Machine-learning estimates, not calculations

{"formula": "ZnTe", "sg": "F4̄3m", "case": "Al dopant on a Zn site complexed with a C dopant on a Zn site", "xc": "ML-HSE06", "remark": "shallow levels aren't counted", "transition level (+1/+3) above E_v [eV]": 0.48}
{"formula": "HfSiO4", "sg": "I41/amd", "case": "C on O's site next to Lu on Hf's site", "xc": "ML-predicted HSE06", "remark": "shallow levels aren't counted", "triple acceptor level (-3/-2) above E_v [eV]": 4.42}
{"formula": "β-Ga2O3", "sg": "C2/m", "case": "In on Ga's site next to interstitial Cl", "xc": "estimated HSE06", "remark": "shallow levels aren't counted", "donor level (0/+1) above E_v [eV]": 2.69}
{"formula": "monoclinic HfO₂", "case": "Ta dopant on a Hf site complexed with interstitial Be", "xc": "surrogate HSE06", "remark": "shallow levels aren't counted", "acceptor ionization energy (-1/0) [eV]": 5.15}
{"formula": "monoclinic ZrO₂", "case": "C dopant on an O site complexed with a vacant Zr site", "xc": "ML-HSE06", "remark": "shallow levels aren't counted", "double acceptor level (-2/-1) above E_v [eV]": 4}
{"formula": "HfZrO₄", "sg": "Pc", "case": "Be dopant on a Hf site complexed with interstitial H, chemically ordered alloy", "xc": "ML-predicted HSE06", "remark": "shallow levels aren't counted", "double donor level (+1/+2) above E_v [eV]": 0.62}
{"formula": "4H-SiC", "sg": "P6₃mc", "case": "Ag dopant on a Si site complexed with a P dopant on a Si site", "xc": "surrogate HSE06", "remark": "shallow levels aren't counted", "double acceptor level (-2/-1) above E_v [eV]": 2.07}
{"formula": "zinc-blende AlAs", "case": "K dopant on an Al site complexed with a Si dopant on an Al site", "xc": "ML-predicted HSE06", "remark": "shallow levels aren't counted", "acceptor ionization energy (-1/0) [eV]": 0.8}